Estimated by a model fitted to DFT

With surrogate r²SCAN+rVV10, we obtain for the cubic Pd₃Sn(100)/orthorhombic CaAg(001) interface a work of separation of 2.94 J/m². With surrogate r²SCAN+rVV10, we obtain for the orthorhombic RuP₂(101)/tetragonal Pb₂ZrTiO₆(110) [perovskite (100)] interface a work of separation of 1.6 J/m². With surrogate r²SCAN+rVV10, we obtain for the cubic Nb₃Al₂C(100)/NaCl-type HoN(100) interface (remark: this method failed a lab check: work of separation) a work of separation of 2.55 J/m². With surrogate r²SCAN+rVV10, we obtain for Hf(0001) on a WO₃(1̄01) (monoclinic tungsten trioxide structure) substrate (remark: this method failed a lab check: a work of adhesion's change between two substrates) a work of separation of 2.36 J/m². With surrogate r²SCAN+rVV10, we obtain for the NaCl-type HoS(100)/hexagonal NbAu₂(101̄1) interface a work of separation of 2.04 J/m². With surrogate r²SCAN+rVV10, we obtain for Pm-3m CoAl(110) on R-3m TlBiTe2(0001) (remark: this method failed a lab check: work of separation) a work of separation of 0.79 J/m². With surrogate r²SCAN+rVV10, we obtain for Pm-3m NiAl(110) on P42/mnm MoO2(101) a work of separation of 1.97 J/m². Calculations on the α-Th(100)/tetragonal KAlF₄(001) interface with surrogate r²SCAN+rVV10 (remark: this method failed a lab check: work of separation) yield a work of separation of 0.24 J/m². With surrogate r²SCAN+rVV10, we obtain for the cubic LaPb₃(111)/hexagonal MoSe₂(0001) interface (remark: this method failed a lab check: work of separation) a work of separation of 0.44 J/m². Calculations on the Cu3Au-type VIr₃(110)/orthorhombic CrB(010) interface with surrogate r²SCAN+rVV10 yield a work of separation of 5.07 J/m². Calculations on the hexagonal Ru(0001)/MAX-phase Ti₂GaN(0001) interface with surrogate r²SCAN+rVV10 yield a work of separation of 5.82 J/m². With surrogate r²SCAN+rVV10, we obtain for the hexagonal Na₃P(101̄0)/orthorhombic Ca₃VN₃(010) interface a work of separation of 0.83 J/m².